Properties predicted by machine learning.

When ML ZrS3 supported on Cu(100) is calculated with ML-r²SCAN+rVV10, the work of separation without relaxation is 2.07 J/m^2.
When amorphous Si9Ga5Se86 is calculated with ML-r²SCAN+D3 (remark: a learned potential made the glass), the form. energy is -0.11 eV/atom.
When InPaO4 (P2/c, #13) is calculated with ML-r²SCAN, the estimated electronic band gap is 3.36 eV.
When Sr3In2UO9 (Pbcm) is calculated with ML-r²SCAN, the incompressibility is 127 GPa.
When a vacant tellurium site (Va_Te) in Mg2ZnTeS2 (Cmc21, #36) is calculated with ML-r²SCAN with HSE06 band edges (remark: further charges may be stable), the ε(0/-) − E_v is 2.98 eV.
When a-Ti0.51Al0.33P0.16Ox is calculated with ML-r²SCAN (remark: a learned potential made the glass), the dielectric constant κ (static) is 14.0.
When crystalline CaTiN2 on amorphous HfO2 is calculated with ML-r²SCAN (remark: a learned potential made the glass), the ideal work of separation with unrelaxed surfaces is 2.55 J/m^2.
When ML InSe supported on HfSiS is calculated with ML-r²SCAN+rVV10 with HSE06 band edges (remark: this method failed a lab check), the electron injection barrier is 0.63 eV.
We ran ML-r²SCAN with HSE06 band edges on Sc5Sn3 on AlN(10-10) (remark: this method failed a lab check) and found that its electron injection barrier is 2.30 eV.
We ran ML-r²SCAN+rVV10 on K3In4Bi4 (Immm, #71) and found that its incompressibility is 25.1 GPa.
We ran ML-r²SCAN+rVV10 on the (10-2) LiTlBr4 surface (P21/c, #14) and found that its surface energy σ is 0.16 J/m^2.
When CsSb4Sn3 (R-3m, #166) is calculated with ML-r²SCAN+rVV10, the incompressibility is 27.9 GPa.